Estimates for ideal, clean interfaces

R-3c LaCuO3(10-14) on P63/mmc LiO(0001) was studied in ML-estimated r2SCAN+rVV10 (remark: this method failed a lab check: work of separation), where its work of separation W_sep equals 1.1 J/m^2.

a Pm-3m ScAl3(100)/P63/mmc BN(0001) stack was studied in ML-estimated r2SCAN+rVV10 (remark: this method failed a lab check: work of separation), where its work of separation W_sep equals 0.3 J/m^2.

a P63/mmc Ti3Al(10-10)/Fm-3m MgO(100) stack was studied in ML-estimated r2SCAN+rVV10 (remark: this method failed a lab check: work of separation), where its work of separation W_sep equals 1.7 J/m^2.

a P2/c MgWO4(010)/I-42d CuGaSe2(101) stack was studied in ML-estimated r2SCAN+rVV10, where its work of separation W_sep equals 0.4 J/m^2.

Within ML-estimated r2SCAN+rVV10, a Fm-3m ThGe(100)/P42/mnm IrO2(110) stack is found to have a work of separation W_sep of 3.7 J/m^2.

Within ML-estimated r2SCAN+rVV10, Pm-3m NbIr3(100) on Fm-3m LaMg3(100) is found to have a work of separation W_sep of 3.7 J/m^2.

Ca(111) on HfSiO4(100) (zircon structure) was studied in ML-estimated r2SCAN+rVV10 (remark: this method failed a lab check: a work of adhesion's change between two substrates), where its work of separation W_sep equals 1.3 J/m^2.

a Fm-3m Cu(111)/Cmcm SrSn(010) stack was studied in ML-estimated r2SCAN+rVV10, where its work of separation W_sep equals 1.5 J/m^2.